Estimated by a model fitted to DFT

| Formula | Method | Remark | Result |
|---|---|---|---|
| cubic InP(110)/antifluorite K<sub>2</sub>Te(111) interface | estimated r²SCAN+rVV10 | - | interface separation energy 0.21 J/m² |
| tetragonal SrGa<sub>4</sub>(103)/β-BeO<sub>2</sub>H<sub>2</sub>(001) interface | estimated r²SCAN+rVV10 | this method failed a lab check: work of separation | interface separation energy 0.5 J/m² |
| Zr(0001) on HfGeO4(001) (scheelite structure) | estimated r²SCAN+rVV10 | this method failed a lab check: a work of adhesion's change between two substrates | work of interfacial separation per unit area 3.86 J/m² |
| rutile RuO<sub>2</sub>(110)/cubic GaSb(100) interface | estimated r²SCAN+rVV10 | this method failed a lab check: work of separation | interface separation energy 1.69 J/m² |
| Fm-3m LaMg3(111) on Pbcm TlF(001) | estimated r²SCAN+rVV10 | this method failed a lab check: work of separation | interface separation energy 1.64 J/m² |
| cubic SrTl(100)/cubic KMgF<sub>3</sub>(100) interface | estimated r²SCAN+rVV10 | this method failed a lab check: work of separation | interface separation energy 1.06 J/m² |
| trigonal Ti<sub>2</sub>O(0001)/orthorhombic ZrGe<sub>2</sub>(010) interface | estimated r²SCAN+rVV10 | - | interface separation energy 4.7 J/m² |
| tetragonal YSi<sub>2</sub>(001)/Cu3Au-type PaIr<sub>3</sub>(110) interface | estimated r²SCAN+rVV10 | - | interface separation energy 4.77 J/m² |
| rhombohedral Bi(0001)/orthorhombic ZrGe<sub>2</sub>(010) interface | estimated r²SCAN+rVV10 | - | interface separation energy 1.04 J/m² |
| hexagonal Co(10-11)/orthorhombic ZrPtGe(001) interface | estimated r²SCAN+rVV10 | - | interface separation energy 3.51 J/m² |
| α-Al(110)/cubic Laves phase YPt<sub>2</sub>(100) interface | estimated r²SCAN+rVV10 | - | interface separation energy 3.57 J/m² |
| orthorhombic CaZrO<sub>3</sub>(100)/perovskite NdRhO<sub>3</sub>(100) interface | estimated r²SCAN+rVV10 | - | interface separation energy 3.16 J/m² |
| cubic LaPb<sub>3</sub>(100)/orthorhombic SiS<sub>2</sub>(110) interface | estimated r²SCAN+rVV10 | this method failed a lab check: work of separation | interface separation energy 0.46 J/m² |
| hexagonal Ni<sub>3</sub>N(11-21)/orthorhombic MgTe<sub>2</sub>O<sub>5</sub>(001) interface | estimated r²SCAN+rVV10 | this method failed a lab check: work of separation | interface separation energy 0.72 J/m² |
| cubic YP(100)/cubic ScSb(100) interface | estimated r²SCAN+rVV10 | - | interface separation energy 1.64 J/m² |
| Cu(111) on LaGaO3(120) (orthorhombic perovskite structure) | estimated r²SCAN+rVV10 | this method failed a lab check: a work of adhesion's change between two substrates | work of interfacial separation per unit area 1.1 J/m² |
| Ce(001) in contact with Ti-terminated Ti<sub>2</sub>GaC(0001) | estimated r²SCAN+rVV10 | this method has passed no lab check, and failed one on pairs that react | work of interfacial separation per unit area 2.97 J/m² |
| CuPd(110) in contact with Cu<sub>2</sub>O(111) | estimated r²SCAN+rVV10 | this method failed a lab check: a work of adhesion's change between two substrates | work of interfacial separation per unit area 2.17 J/m² |
| hexagonal NbSi<sub>2</sub>(10-10)/orthorhombic CuTe(001) interface | estimated r²SCAN+rVV10 | - | interface separation energy 1.22 J/m² |
| tetragonal Pd<sub>4</sub>Se(110)/cubic K<sub>2</sub>Se(110) interface | estimated r²SCAN+rVV10 | this method failed a lab check: work of separation | interface separation energy 1.3 J/m² |
| Ag(001) on TaB(111) (CrB structure) | estimated r²SCAN+rVV10 | this method has passed no lab check, and failed one on pairs that react | work of interfacial separation per unit area 2.71 J/m² |
| hcp Os(10-10)/monoclinic Ni<sub>3</sub>Sn<sub>4</sub>(001) interface | estimated r²SCAN+rVV10 | - | interface separation energy 3.92 J/m² |
| tetragonal NiSi<sub>3</sub>P<sub>4</sub>(102)/rhombohedral MgTiO<sub>3</sub>(10-14) interface | estimated r²SCAN+rVV10 | - | interface separation energy 1.2 J/m² |
| hexagonal Ru(0001)/hexagonal Hf(0001) interface | estimated r²SCAN+rVV10 | - | interface separation energy 5.6 J/m² |